Surrogate-model predictions

Formula; Symmetry; Case; Theory; Result
monoclinic HfO2; P21/c; Ta on Hf's site next to interstitial vanadium (V, which isn't a vacancy); estimated HSE06 hybrid DFT; pairing energy for (Ta_Hf–vanadium_i) (q = -2) from Ta_Hf (q = -1) + vanadium_i (q = -1) (positive if bound) 0.54 eV
4H-silicon carbide; -; B-N pair (B_Si–N_i); ML-HSE06 hybrid DFT; pairing energy for (B_Si–N_i) (q = -1) from B_Si (q = -1) + N_i (q = 0) (positive if bound) 1.17 eV